# Output of a DFT surrogate

[ML-r2SCAN+rVV10] melt-quenched amorphous In22.4Al9.2Ga8.4O60 (remark: a learned potential made the glass): average coordination number of the cations = 5.13
[ML-r2SCAN+rVV10] melt-quenched amorphous Zr20.7Sc16.3O57.3N5.7 (remark: a learned potential made the glass): average coordination number of the cations = 6.17